1. RuFe2 in Immm: ML-r²SCAN, quasi-harmonic to first order mean linear thermal expansion coefficient at 300 K from r2SCAN 9.2 ppm/°C